Estimated by a model fitted to DFT

compound  symmetry  system  method  result
diamond  -  Cd substituting for C paired with S at a C site  ML-estimated HSE06  binding energy of the neutral pair 7.02 eV
monoclinic ZrO2  P21/c  Hf on Zr's site next to interstitial Zr  ML-predicted HSE06  binding energy (positive if they attract) (between neutral defects) 0.15 eV
alpha-Al2O3  R-3c  nearest-neighbor pair of substitutional tellurium on the oxygen sublattice and lutetium on the aluminum site  ML-estimated HSE06  binding energy of the neutral pair 0.31 eV
beta-Si3N4  -  C_N-Ca_Si complex  estimated HSE06  complex binding energy with E_F at the valence band's top 2.55 eV
α-quartz SiO2  -  empty Si lattice site with the Se-on-O substitution as its nearest neighbour  ML-predicted HSE06  binding energy (positive if they attract) (Fermi level at the valence band's top) 10.34 eV
rock-salt MgO  -  nearest-neighbor pair of a Be atom at an interstitial site and Cl on the O site  ML-HSE06  association energy for Cl_O(+1) + Be_i(0) → Cl_O–Be_i(+1) 0.32 eV
rutile GeO2  -  Na_Ge-H_i complex  surrogate HSE06  binding energy for all-neutral constituents 4.27 eV
zinc-blende BAs  -  V_B-Ni_i pair  estimated HSE06  binding energy associated with v_B(-2) + Ni_i(0) → v_B–Ni_i(-2) 1.23 eV
diamond cubic Si  Fd-3m  titanium replacing a silicon atom beside aluminum in place of one silicon atom  surrogate HSE06  binding energy (positive if they attract) (Al_Si(-1) + Ti_Si(0) + h⁺ → Al_Si–Ti_Si(0)) 0.37 eV
C-type Y2O3  -  C substituting for O immediately neighbouring the F-on-O substitution  ML-HSE06  binding energy of the pair in charge state 0 0.49 eV
InGaZnO4  P2/m  B on Ga's site next to In on Zn's site, an ordered alloy  surrogate HSE06  binding energy (Fermi level at mid-gap) 0.24 eV
HfSiO4  I41/amd  Y_Si substitutional defect with the Fe_Si substitutional defect as its nearest neighbour  ML-estimated HSE06  binding energy (positive if they attract) (between neutral defects) 0.76 eV
zinc-blende GaAs  F-43m  Ba_Ga-C_As pair  ML-estimated HSE06  reaction energy gain for Ba_Ga(0) + C_As(-1) → Ba_Ga–C_As(-1) 0.57 eV
4H-SiC  P63mc  In on C's site next to O on C's site  ML-estimated HSE06  fixed-charge binding energy (q = +2) 0.93 eV
monoclinic HfO2  -  Ca at a site normally held by Hf paired with Se at a site normally held by O at nearest-neighbour distance  ML-predicted HSE06  complex binding energy with E_F at the host's own trapped hole's level 1.56 eV
bixbyite In2O3  -  P_In-Ni_i complex  ML-HSE06  binding energy evaluated at the conduction band's bottom 1.23 eV
zinc-blende GaP  -  Sr_Ga-Ti_Ga pair  ML-estimated HSE06  binding energy of the 0 complex 0.62 eV
β-Ga2O3  -  P on O's site next to Sn on Ga's site  estimated HSE06  binding energy (Fermi level at the conduction band's bottom) 0.66 eV
Ge-I  -  Sb_Ge-C_i pair  ML-predicted HSE06  binding energy (positive if they attract) (between neutral defects) 0.56 eV
wurtzite ZnO  -  Lu_Zn-Sr_Zn complex  ML-estimated HSE06  pair binding energy for a Fermi level at mid-gap 0.01 eV
zinc-blende SiGe  -  complex of O in place of one Ge atom and an extra, interstitial Cr atom, an ordered alloy  ML-estimated HSE06  binding energy (positive if they attract) (between neutral defects) 1.94 eV
rhombohedral LaAlO3  -  Ag_Al substitution next to substitutional La on the Al sublattice  ML-estimated HSE06  complex binding energy with E_F at the conduction band's bottom 0.16 eV
cuprite Cu2O  -  Cl on the O sublattice in the first coordination shell of one Cd atom in place of a host Cu atom  ML-HSE06  binding energy with the Fermi level at the conduction band's bottom 0.34 eV
anatase (TiO2)  -  P_O substitution paired with an extra, interstitial hydrogen atom  estimated HSE06  binding energy (positive if they attract) (P_O(+5) + H_i(+1) → P_O–H_i(+6)) -0.1 eV